The following values are all machine-learning estimates of the named functional's results, rather than calculations or measurements. Some random noise has been added.

The binding energy (energy released when two neutral defects form a neutral pair) obtained with surrogate HSE06 for a pair of adjacent defects in SiGe, ordered as zinc blende (the real alloy is random) comprising the Nb_i defect and an interstitial Li atom is about 0.70 eV.
If you need the binding energy (cost of moving the two defects far apart, all species neutral) for Ga on the Ge sublattice and the Sc_i defect on neighbouring sites in SiGe, ordered as zinc blende (the real alloy is random), surrogate HSE06 gives about 1.9 eV.
Entry for the nearest-neighbour configuration of substitutional vanadium on the Ge site and a single Ag interstitial in SiGe (F-43m): surrogate HSE06 pair binding energy (energy of the isolated neutral defects minus that of the neutral pair) = about 2.01 eV.
Checked the surrogate HSE06 binding energy (cost of moving the two defects far apart, all species neutral) for Pd at a site normally held by Ge adjacent to the Zr interstitial in SiGe and got 1.8 eV.
With the surrogate HSE06 functional, the full dissociation energy (cost of separating the cluster into a vacancy and individual dopants, all neutral) for a vacant site bordered by one P and two In in substitutional positions in Si works out to 5.0 eV.
The surrogate HSE06 number for the binding energy (separated minus paired, all defects neutral) of the nearest-neighbour configuration of one B atom in place of a host Ge atom and Hf substituting for Si in SiGe (F-43m) is about 1.0 eV.
In surrogate HSE06, the trapping energy (energy released when the neutral cluster binds one more neutral interstitial) associated with interstitial C held at a vacancy whose nearest neighbours include two Al in germanium is 5.23 eV.
